Neural-network predictions:

With ML-r2SCAN meta-GGA, we obtain for the carbon–hydrogen anti-site defect pair in C4H4FN3O (P21/c) (charge: 0) a ΔE for site exchange of a nearby atom pair of 1.3 eV.